Surrogate-model predictions for known or invented materials (not calculations).

a-Al-Si-B-O (cation ratio Al:Si:B = 48:38:14) by ML-r2SCAN with HSE06's shift (remark: a learned potential made the glass; this method failed a lab check) → predicted E_Tauc 6.45 eV
Si/a-P0.6Ga0.4O2.1 interface by ML-r2SCAN with hybrid band edges (remark: a learned potential made the glass; this method failed a lab check) → electron injection barrier 2.34 eV